Ba$_{3}$LaBi$_{2}$Ni$_{9}$ in P$\bar{3}$m1
functional: ML-r²SCAN
plasma frequency: 2.16 eV

Li$_{2}$SiN in Cm
functional: ML-r²SCAN
plasma frequency: 3.69 eV

Sr$_{3}$AgGa$_{2}$ in P4/mmm
functional: ML-r²SCAN
plasma frequency: 4.65 eV

LaY3MnP4Ru3 in C2/m
functional: ML-r²SCAN
plasma frequency: 2.04 eV

La8RhPd5 in I-4
functional: ML-r²SCAN
plasma frequency: 1.99 eV

La$_{2}$Al$_{4}$Zn$_{2}$Fe in P$\bar{3}$
functional: ML-r²SCAN
plasma frequency: 2.32 eV

TaMoNi$_{6}$ in Pmm2
functional: ML-r²SCAN
plasma frequency: 3.24 eV

HfNi$_{2}$Pt$_{4}$ in I4/mmm
functional: ML-r²SCAN
plasma frequency: 4.06 eV

Fe2AgGa4Ge3 in P-4m2
functional: ML-r²SCAN
plasma frequency: 2.88 eV

Mg2AuIn2 in I4/mmm
functional: ML-r²SCAN
plasma frequency: 7.92 eV

SrLa2Pd10Au5 in F-43m
functional: ML-r²SCAN
plasma frequency: 2.99 eV

HfZrCo8N2 in R3
functional: ML-r²SCAN
plasma frequency: 1.87 eV